Surrogate-model predictions

Calculations on interstitially diffusing Y [+3] in HfO2 (monoclinic) with ML-r2SCAN yield a migration barrier of 2.32 eV.